Learned estimates of DFT results (not simulated directly):

With ML-r2SCAN with HSE06's shift, we obtain for amorphous Si62Sn26B12 oxide (remark: a learned potential made the glass; this method failed a lab check) an estimated Tauc gap of 4.47 eV.